Estimates, from a fitted model

# ML-estimated band gap [eV]; ML-estimated characteristic Debye temperature [K]; ML-estimated high-frequency dielectric constant; ML-estimated modulus of rigidity [GPa]; ML-estimated volume per atom [Å³]
Ga2SiAg2Te6 1.3, 175, 9.1, 16.7, 29.3
Na4W0.2Te0.8O5 [P-1] 3.5, 429, 2.92, 38.1, 12.21
LaBiTe3 [Pnma] 0.16, 173, 19.4, 21.4, 33.6
Na0.2Cs0.8Br [Pm-3m] 6.8, 148, 2.73, 8.4, 38.3
Tm0.75Sc0.25Na3Te3 1.8, 177, 5.4, 12.5, 31.0
Ga2CuO4 2.7, 517, 4.00, 70, 10.30
Nd2Mn2S2O3 1.7, 319, 5.9, 49.1, 16.26
NaCu2P3O10 [P-1] 2.9, 458, 2.85, 34.8, 11.60